Learned estimates of DFT results for known or invented materials (not simulated directly):

At the ML-r2SCAN+rVV10 level, P-6m2 MoP(10-11) on Pm-3m BaSnO3(110), fit 3 (remark: this method failed a lab check) shows a work of interfacial separation of 1.97 J m⁻².

According to ML-r2SCAN+rVV10, rhombohedral Al2O3(01-12)/hexagonal La(0001) (remark: this method failed a lab check) has a work of interfacial separation of 1.81 J m⁻².

At the ML-r2SCAN+rVV10 level, P63/mmc MoS2(0001) on Pnma CuSbS2(001) (remark: this method failed a lab check) shows a work of interfacial separation of 0.32 J m⁻².

At the ML-r2SCAN+rVV10 level, 4H SiC(10-10)/monoclinic Y2Si2O7(010) (remark: this method failed a lab check) shows a work of interfacial separation of 1.96 J m⁻².

At the ML-r2SCAN+rVV10 level, B1 HoAs(100)/hexagonal Hf5Al3N(10-10) (remark: this method failed a lab check) shows a work of interfacial separation of 1.77 J m⁻².

At the ML-r2SCAN+rVV10 level, Pm-3m LaAlO3(110) on Fm-3m MgO(100), fit 2 (remark: this method failed a lab check) shows a work of interfacial separation of 0.68 J m⁻².

According to ML-r2SCAN+rVV10, Fm-3m Ni(111) on I-42m Cu2CdGeTe4(110) (remark: this method failed a lab check) has a work of interfacial separation of 1.93 J m⁻².

At the ML-r2SCAN+rVV10 level, β-Co(100)/orthorhombic GeS(100) (remark: this method failed a lab check) shows a work of interfacial separation of 1.75 J m⁻².